Estimates, from a fitted model

Columns: ML-estimated coefficient of linear thermal expansion [×10⁻⁶ K⁻¹]; ML-estimated shear modulus [gigapascals]; ML-estimated melting point [kelvins]
BCrGa 11.6 105 1482
Yb<sub>2</sub>C<sub>2</sub>O<sub>7</sub> 9.4 53 1603
F 44.1 3.52 78.0
Ce0.02Ta0.98 6.5 67 3067
NbC<sub>0.837</sub>N<sub>0.093</sub> 7.2 176 3090
ZrRbPO<sub>5</sub> 7.9 48.2 1764
Al<sub>1.002</sub>Mn<sub>0.0024</sub>Ti<sub>0.0006</sub>HO<sub>2</sub> 8.6 128 1428
tetragonal CuISe<sub>2</sub> (space group I-42d, #122) 14.9 12.9 686
Yb<sub>0.04</sub>Lu<sub>1.96</sub>O<sub>3</sub> 7.8 74 2711